ML estimates for real and hypothetical materials (not calculations).

With ML-r2SCAN+rVV10, we obtain for monoclinic La₄As₂S₃ [C2/m, monoclinic] a heat of formation of -2.16 eV per atom. Calculations on tetragonal Tl₄SnI₆ [P4/mnc, tetragonal] with ML-DFT-HSE06 yield an optical dielectric constant of 6.58. Calculations on ScPd4Zn8 [I4/mmm] with ML-DFT-r2SCAN yield a heat of formation of -0.45 eV per atom. Calculations on vanadium in contact with Ga₂AsSb(001) with ML-DFT-r2SCAN yield an interfacial energy γ of 0.36 J m-2. Calculations on a tetragonal RbZn₄P₃(001) slab [P4/mmm, tetragonal] with ML-DFT-r2SCAN yield a surface energy of 0.35 J m-2. Calculations on glassy Ta₂O₅–PbO–Nb₂O₅ (37.6 mol% Ta₂O₅, 58.2 mol% PbO, 4.3 mol% Nb₂O₅) with ML-DFT-r2SCAN (remark: a learned potential made the glass) yield a static dielectric constant ε_0 of 21.3. With ML-PBEsol+U, we obtain for monoclinic CaMn₃O₈ [Cm, monoclinic] (remark: without LO-TO splitting) a maximum zone-center phonon frequency (no LO-TO splitting) of 802 cm^-1. Calculations on Ga₀.₈₇₅In₀.₁₂₅N/Al₀.₈₁₂₅In₀.₁₈₇₅N on Al₀.₀₆₂₅Ga₀.₉₃₇₅N(0001) with ML-HSE06 with spin–orbit coupling (remark: this method failed a lab check) yield a band offset CBM(In₀.₁₈₇₅Al₀.₈₁₂₅N) − CBM(In₀.₁₂₅Ga₀.₈₇₅N) of 0.69 eV.